compound, space group, system, method, remark, result
Ba6In6O43Si12Sr3V, P1, -, ML-r2SCAN+U, -, predicted band gap 1.24 eV
HfMoNb4, P-3m1, (12-32) face, ML-r²SCAN, -, electron work function 3.77 eV
TbCoGeSc2, P63/mmc, -, ML-r²SCAN, -, ħω_p (r²SCAN) 2.24 eV
FH2MgN, Pnnm, -, ML-r²SCAN, -, predicted band gap 4.46 eV
TaB2(0001)/HgF2(111) interface, -, -, ML-r2SCAN+rVV10 with HSE06 band edges, this method failed a lab check, electron injection barrier -0.21 eV
Pd3C2, R-3c, -, ML-r²SCAN, -, compression modulus 192 GPa
Bi(0001) on LaAlO3(11−20) (rhombohedral perovskite structure), -, -, ML-r2SCAN+rVV10 with HSE06 band edges, -, electron injection barrier 1.85 eV
Sc3Ti2GaO2, Cmce, -, ML-r²SCAN, -, compression modulus 128 GPa
LaNd15O24, C2, -, ML-r²SCAN, -, high-frequency dielectric constant 3.95
Fr2ZrBr6, Fm-3m, -, ML-HSE, -, predicted band gap 3.95 eV
Au5CeLaS12Th3, I4/mmm, S-site vacancy, ML-DD-RSH-CAM, further charges may be stable, donor level (+/0) above Ev 0.90 eV
a-Hf29.1Ta2.6B1.3O66.9, -, -, ML-r²SCAN, a learned potential made the glass, zero-frequency dielectric constant 18.8